HfSnO$_{4}$ in #65, Mn replacing Hf ($\mathrm{Mn_{Hf}}$); ML-hybrid DFT (HSE06) (remark: further charges may be stable); (0/-) defect level above the top of the valence band: 2.1 eV
SbBi in #187; ML-DFT (r2SCAN); K$_{0}$: 35 GPa
diyttrium dioxide sulfide in #164; ML-DFT (r2SCAN) (remark: without LO-TO splitting); maximum zone-center phonon frequency (no LO-TO splitting): 472 cm-1
Ag$_{3}$AsSe$_{4}$(010) surface in #31, from the bulk band edges; ML-hybrid DFT (HSE06); valence band maximum below the vacuum level: 5.8 eV
NiP$_{5}$WO$_{17}$(110) surface in #2; ML-DFT (r2SCAN); surface energy σ: 0.6 J m-2
ScCoCTe in #76; ML-DFT (r2SCAN) (remark: without LO-TO splitting); maximum zone-center phonon frequency (no LO-TO splitting): 913 cm-1
V(110)/VN(001) (rock salt type) interface; ML-r2SCAN+rVV10 (remark: this method failed a lab check); reversible work per unit area to separate the interface into two free surfaces: 3.7 J m-2
ordered Hf$_{0.5}$Zr$_{1.5}$S$_{3}$ in #12; ML-DFT (r2SCAN); estimated VBM–CBM gap: 0.0 eV
SnS$_{2}$(0001) on Y$_{2}$SiO$_{5}$(10$\bar{1}$); ML-r2SCAN+rVV10 with HSE06 band edges; VBM of SnS$_{2}$ relative to Y$_{2}$SiO$_{5}$: 0.5 eV
W2FeB2 in Immm, (110) surface; ML-DFT (r2SCAN); workfunction: 4.7 eV
amorphous Sc0.9Zr0.1O1.33N0.15 on 4H-SiC; ML-r2SCAN with hybrid band edges (remark: a learned potential made the glass; this method failed a lab check); electron tunneling barrier: 0.3 eV
ScHfGaNi in #187; ML-r2SCAN, quasi-harmonic to first order; mean linear thermal expansion coefficient at 300 K from r2SCAN: 10 ×10⁻⁶ K⁻¹
VP$_{4}$/3C-SiC(001) interface; ML-DFT (r2SCAN); specific interfacial energy: 1.7 J m-2
AlGaN$_{2}$(100) [wurtzite (11-20)] on InF$_{3}$(10$\bar{1}$1), lattice match 2; ML-r2SCAN+rVV10 with HSE06 band edges; VBM of AlGaN$_{2}$ relative to InF$_{3}$: 3.6 eV
Zr3Au on ZnO(000-1); ML-DFT (r2SCAN); specific interfacial energy: -4.8 J m-2
La$_{2}$ScAl$_{3}$ in #25; ML-DFT (r2SCAN); shear elastic modulus: 37 GPa